Machine-learning estimates, not calculations

P6222 NbSi2(0001) on P42/mnm ZnF2(101); surrogate r2SCAN+rVV10 (remark: this method failed a lab check: work of separation); work of separation: 1.08 J m⁻²
SrCuAs(10-10) on a BeO(10-10) substrate; surrogate r2SCAN+rVV10; work of separation: 0.63 J m⁻²
HoAs(100) on a NbFeSb(100) substrate; surrogate r2SCAN+rVV10 (remark: this method failed a lab check: work of separation); work of separation: 2.17 J m⁻²
La(001) on ZnO(10−10) (wurtzite structure); surrogate r2SCAN+rVV10 (remark: this method failed a lab check: a work of adhesion's change between two substrates); work of separation: 1.86 J m⁻²
P63/mcm Zr5Al3C(10-10) on F-43m ZnSe(110); surrogate r2SCAN+rVV10 (remark: this method failed a lab check: work of separation); work of separation: 1.65 J m⁻²
Fm-3m Co2MnSi(110) on Im-3m Ta(100); surrogate r2SCAN+rVV10; work of separation: 4.23 J m⁻²
P-62m NaO(10-10) on I-42d CuAlTe2(110); surrogate r2SCAN+rVV10; work of separation: 1.24 J m⁻²
tetragonal BaTiO3(100) on a Si(111) substrate; surrogate r2SCAN+rVV10; work of separation: 1.97 J m⁻²
CoSi(111) on a HfRu(100) substrate; surrogate r2SCAN+rVV10; work of separation: 5 J m⁻²
GaBO3(10-11) on a SrCaGe(100) substrate; surrogate r2SCAN+rVV10; work of separation: 1.61 J m⁻²
Fm-3m KF(100) on F-43m CuI(100); surrogate r2SCAN+rVV10; work of separation: 0.18 J m⁻²
ThRh3(111) on a LaB6(111) substrate; surrogate r2SCAN+rVV10; work of separation: 4.15 J m⁻²
Fm-3m ThP(100) on P63/mcm Zr5Ge3(10-10); surrogate r2SCAN+rVV10; work of separation: 2.56 J m⁻²
P43212 Cu2S(101) on R-3m LaCuO2(01-12); surrogate r2SCAN+rVV10; work of separation: 0.69 J m⁻²
Fm-3m Ir(100) on I41/amd YSi2(103); surrogate r2SCAN+rVV10; work of separation: 5.42 J m⁻²
Ge2Sb2Te5(0001) on a RbLaSe2(0001) substrate; surrogate r2SCAN+rVV10; work of separation: 0.25 J m⁻²